Learned estimates of DFT results for known or invented materials (not first-principles results).

We ran ML-r2SCAN+rVV10 with HSE06 band edges on monolayer SnO in contact with Mg (0001) (remark: this method failed a lab check) and found that its barrier height Φ<sub>Bn</sub> is 1.5 eV. When AlAs0.125P0.875/GaAs0.625Sb0.375 on Si0.5Ge0.5(001) is calculated with ML-HSE06 + SOC (remark: this method failed a lab check), the VBM of the first layer relative to the second layer is -1.5 eV. We ran ML-DFT (r2SCAN) on KAgIn<sub>2</sub>Te<sub>4</sub> in P222<sub>1</sub> and found that its isotopically pure average lattice thermal conductivity at 300 K (r2SCAN, BTE) is 0.6 W/m·K. When a neutral Rh vacancy in Zr4RhC4 in I4/m (Rh-rich) is calculated with ML-DFT (r2SCAN), the E<sub>f</sub> is 1.9 eV. We ran ML-DFT (r2SCAN) on Al and Mo on each other's sites in AlMo<sub>4</sub>Se<sub>8</sub> in F-43m (charge: 0) and found that its antisite pair formation energy (nearby sites) is 2.9 eV. We ran ML-hybrid DFT (HSE06) on a vacant As site (VAs) in cadmium diarsenide in P4<sub>3</sub>2<sub>1</sub>2 (remark: further charges may be stable) and found that its transition level ε(0/1-) measured from the VBM is 0.9 eV. When VZnMg<sub>2</sub> (103) in P4/mmm is calculated with ML-r2SCAN+rVV10, the surface energy per unit area is 1.4 J m-2. When tetragonal Ga<sub>2</sub>AsP (001) [zincblende (100)]/cubic PbSe (100) is calculated with ML-r2SCAN+rVV10 (remark: this method failed a lab check), the work of separation per unit area is 0.7 J m-2. When amorphous yttrium titanium hafnium oxide (Y<sub>0.58</sub>Ti<sub>0.22</sub>Hf<sub>0.2</sub>O<sub>1.71</sub>) is calculated with ML-r2SCAN+rVV10 (remark: a learned potential made the glass), the mass density is 5.9 g/cm³. When the LaH<sub>2</sub>/Ge (111) metal-semiconductor junction is calculated with ML-DFT (r2SCAN), the energy per unit interface area is -0.3 J m-2. We ran ML-RPBE on W<sub>3</sub>C<sub>2</sub> (010) in Pnma and found that its C adsorption energy (RPBE) is 0.9 eV. We ran ML-r2SCAN+U+rVV10 and HSE06 on Cs<sub>3</sub>RbMnO<sub>3</sub> in R-3m and found that its total (electronic + ionic) dielectric constant is 10. We ran ML-DFT (r2SCAN) on Na<sub>2</sub>Sb(TeO<sub>4</sub>)F<sub>3</sub> in Cmce and found that its hole eff. mass is 7 mₑ. We ran ML-hybrid DFT (HSE06) on amorphous Ta45Al31Si24 oxide (remark: a learned potential made the glass) and found that its estimated band gap (tail states included) is 4.9 eV. We ran ML-DFT (r2SCAN) on the ScRu/O-terminated diamond (001) metal-semiconductor junction and found that its energy per unit interface area is -5.9 J m-2. We ran ML-RPBE on dimolybdenum boride (010) in Imm2 and found that its E<sub>ads</sub> of CO (RPBE) is -2.1 eV. When a dilute Sb solute in Ir in Fm-3m is calculated with ML-DFT (r2SCAN), the solution enthalpy referenced to the pure solute element is 1.3 eV. When ordered Mg<sub>0.75</sub>Zn<sub>0.25</sub>S in P-43m is calculated with ML-r2SCAN and r2SCAN+rVV10, the total (electronic + ionic) dielectric constant is 7. We ran ML-r2SCAN+rVV10 with HSE06 band edges on Fe (110)/ZnF<sub>2</sub> (110) and found that its barrier height Φ<sub>Bn</sub> is 1.7 eV. We ran ML-r2SCAN+U and HSE06 on CaMgTa<sub>2</sub>As<sub>2</sub>O<sub>12</sub> in I4<sub>1</sub>/a and found that its total (electronic + ionic) dielectric constant is 20. When In<sub>25</sub>Sn<sub>6</sub>Sb<sub>4</sub> in P6<sub>3</sub>/mmc is calculated with ML-r2SCAN, quasi-harmonic to first order, the r²SCAN orientation-averaged coefficient of linear thermal expansion at 300 K is 19 ×10⁻⁶ K⁻¹. When ReV4O4Cl2 in P-3m1 is calculated with ML-r2SCAN+rVV10, the hole eff. mass is 7 mₑ. We ran ML-hybrid DFT (HSE06) on TlSb(SO<sub>4</sub>)<sub>2</sub> in P-3 and found that its electronic contribution to the dielectric constant is 3.1. We ran ML-r2SCAN+rVV10 on Fd-3m MgAl2O4(100) on P4/mmm CoPt(101) (remark: this method failed a lab check) and found that its work of separation per unit area is 2.3 J m-2.